Machine-learning estimates, not calculations

At the ML-r²SCAN+rVV10 level, the Si<sub>3</sub>N<sub>4</sub>(10-10) [P6<sub>3</sub>/m]/SiGe(110) [F-43m] interface shows a work of separation of 2.2 J/m². According to ML-r²SCAN+rVV10, I41/amd Sn(110) on Fmmm Cs2P3(001) (remark: this method failed a lab check: work of separation) has a work of separation of 0.3 J/m².